Crystal & Symmetry & Method & Hole eff. mass [m₀] \\
\hline
C$_{12}$H$_{20}$N$_2$O & P2$_1$ & ML-r2SCAN+rVV10 & 10.2 \\
C$_{16}$H$_{16}$O$_{14}$U & P$\bar{1}$ & ML-r2SCAN+rVV10 & 10.7 \\
AgHgCdInS$_4$ & Pc & ML-r2SCAN+rVV10 & 1.08 \\
C2H8CdCl3N & P21/c & ML-r2SCAN+rVV10 & 3.8 \\
LiAg$_2$NbSe$_4$ & P$\bar{4}$2m & ML-r2SCAN+rVV10 & 0.84 \\
In2Al3As5 & Imm2 & ML-DFT (r2SCAN) & 0.45 \\
magnesium ultraphosphate & Pmn2$_1$ & ML-DFT (r2SCAN) & 9.3 \\
C$_9$H$_{14}$ClPO$_6$ & C2/c & ML-r2SCAN+rVV10 & 11.8 \\